Approximate values from a learned model for materials that may not exist

[ML-r2SCAN meta-GGA] CrV7Si3BO16 (R3m, No. 160), (0001)-oriented surface, from the bulk band edges: valence band maximum below the vacuum level = 4.47 eV
[ML-HSE06 hybrid DFT] BeZnGe2As4 (I-4, No. 82), (100)-oriented surface, from the bulk band edges: valence band maximum below the vacuum level = 5.19 eV
[ML-HSE06 hybrid DFT] MgFeScO4 (Imma, No. 74), (211)-oriented surface, from the bulk band edges: valence band maximum below the vacuum level = 6.72 eV
[ML-r2SCAN meta-GGA] Fe3Al2Si3 (P-1, No. 2), (110)-oriented surface, from the bulk band edges: valence band maximum below the vacuum level = 4.52 eV
[ML-HSE06 hybrid DFT] SrAgSF (P4/nmm, No. 129), (111)-oriented surface, from the bulk band edges: valence band maximum below the vacuum level = 4.92 eV
[ML-r²SCAN+rVV10] CdMgSe2 (P-4m2), (112) surface, from the bulk band edges: valence band maximum below the vacuum level = 6.30 eV
[ML-r²SCAN+rVV10] GaSb (P6_3mc, No. 186), (11-20)-oriented surface, from the bulk band edges: valence band maximum below the vacuum level = 4.54 eV
[ML-r2SCAN meta-GGA] CaHfO3 (Im-3, No. 204), (110)-oriented surface, from the bulk band edges: valence band maximum below the vacuum level = 6.07 eV
[ML-HSE06 hybrid DFT] Ba2In2(B2O5)(BO3)2 (C2/c), (101) surface, from the bulk band edges: valence band maximum below the vacuum level = 7.02 eV
[ML-r2SCAN meta-GGA] Al2GeO5 (P-1, No. 2), (010)-oriented surface, from the bulk band edges: valence band maximum below the vacuum level = 7.71 eV
[ML-HSE06 hybrid DFT] Na3InP2 (C2/c, No. 15), (11-1)-oriented surface, from the bulk band edges: valence band maximum below the vacuum level = 3.53 eV
[ML-r²SCAN+rVV10] Bi(H2PO3)2·H2O (P-1, No. 2), (20-1)-oriented surface, from the bulk band edges: valence band maximum below the vacuum level = 7.28 eV
[ML-r²SCAN+rVV10] CuAsS2 (Pnma, No. 62), (102)-oriented surface, from the bulk band edges: valence band maximum below the vacuum level = 4.92 eV
[ML-HSE06 hybrid DFT] KSbClF3 (I-42m, No. 121), (100)-oriented surface, from the bulk band edges: valence band maximum below the vacuum level = 7.09 eV
[ML-HSE06 hybrid DFT] In2WO6 (P321, No. 150), (11-21)-oriented surface, from the bulk band edges: valence band maximum below the vacuum level = 8.57 eV
[ML-r2SCAN meta-GGA] K3NdV2O8 (P21/m), (10-1) surface, from the bulk band edges (remark: 4f levels left out): valence band maximum below the vacuum level = 5.68 eV